Machine-learning estimates, not calculations

Calculations on hexagonal MoSe₂(0001) covered by cubic Co₂MnSi(111) with ML-estimated r²SCAN+rVV10 (remark: this method failed a lab check: work of separation) yield a work of interfacial separation of 1.27 J/m2.
Calculations on cubic HfMo₂(110) covered by hexagonal Ti₅Si₃(10-11) with ML-estimated r²SCAN+rVV10 yield a work of interfacial separation of 4.59 J/m2.
With ML-estimated r²SCAN+rVV10, we obtain for orthorhombic SrSnO₃(010) covered by orthorhombic SrRuO₃(010) (remark: this method failed a lab check: work of separation) a work of interfacial separation of 3.09 J/m2.
With ML-estimated r²SCAN+rVV10, we obtain for orthorhombic Sn₂S₃(001) covered by cubic KF(100) a work of interfacial separation of 0.19 J/m2.
With ML-estimated r²SCAN+rVV10, we obtain for tetragonal InGaAs₂(100) [zincblende (110)] covered by orthorhombic BaTiO₃(100) a work of interfacial separation of 0.67 J/m2.
Calculations on tetragonal Ta₂Ni(110) covered by cubic Fe(110) with ML-estimated r²SCAN+rVV10 yield a work of interfacial separation of 5.11 J/m2.
With ML-estimated r²SCAN+rVV10, we obtain for the Zn(0001)/molybdenum disilicide-type WSi₂(110) interface (remark: this method has passed no lab check, and failed one on pairs that react) a work of separation (WoS) of 2 J/m2.
Calculations on the CuAu(101)/TiAl-terminated antiperovskite-type Ti₃AlC(001) interface with ML-estimated r²SCAN+rVV10 (remark: this method has passed no lab check, and failed one on pairs that react) yield a work of separation (WoS) of 2.97 J/m2.